Estimated by a model fitted to DFT

{"formula": "Mo-terminated Mo3Si(001) covered by Tl(0001)", "xc": "ML-estimated r2SCAN+rVV10", "remark": "this method has passed no lab check, and failed one on pairs that react", "work of separation [J/m^2]": 1.9}